SrZn3In (space group I4mm, tetragonal)
functional: ML-HSE06
predicted VBM–CBM gap: 0.00 eV

ThZrSBr2 (space group R-3m)
functional: ML-HSE06
predicted VBM–CBM gap: 0.04 eV

lanthanum nickel manganite (space group C2/m, monoclinic)
functional: ML-HSE06
predicted VBM–CBM gap: 2.70 eV

C4H4N6S4Zn (space group P212121, orthorhombic)
functional: ML-HSE06
predicted VBM–CBM gap: 4.14 eV

Bi8In3IrNb3SbO28 (space group P1)
functional: ML-HSE06
predicted VBM–CBM gap: 2.26 eV

Mg3V4Zn3O16 (space group R3, rhombohedral)
functional: ML-HSE06
predicted VBM–CBM gap: 4.54 eV

RbTi(CO3)(PO4) (space group P21)
functional: ML-HSE06
predicted VBM–CBM gap: 4.59 eV

Ta3Sb22Au2Se42 (space group Cmcm)
functional: ML-GW (G0W0 from r²SCAN)
predicted VBM–CBM gap: 0.44 eV

Pr3SbTe2 (space group C2/m, monoclinic)
functional: ML-HSE06
remark: 4f levels left out
predicted VBM–CBM gap: 0.00 eV

Ta5FeCr6C12 (space group Cm, monoclinic)
functional: ML-HSE06
predicted VBM–CBM gap: 0.00 eV

AgAlSiO4 (space group P1, triclinic)
functional: ML-evGW0
predicted VBM–CBM gap: 5.40 eV

Ag2GaInS4 (space group I-4, tetragonal)
functional: ML-HSEsol
predicted VBM–CBM gap: 1.84 eV

Ba4HfSb4 (space group P42/nmc, tetragonal)
functional: ML-HSE06
predicted VBM–CBM gap: 1.16 eV

Lu6Mg3Zn8Te7Se13 (space group Fd-3m, cubic)
functional: ML-HSE06
predicted VBM–CBM gap: 1.69 eV

KTl2CrCl6 (space group P-3m1)
functional: ML-HSE06
predicted VBM–CBM gap: 3.67 eV

C14H15O22S4Al3 (space group P-1, triclinic)
functional: ML-HSE06
predicted VBM–CBM gap: 4.75 eV